Compound; Space group; Theory; Binding energy of the hole polaron [meV]
Zn2GaSbN4; I-4; ML-r2SCAN meta-GGA; 64
CrMgP2O7; P2_1/c, no. 14; ML-r2SCAN meta-GGA; 416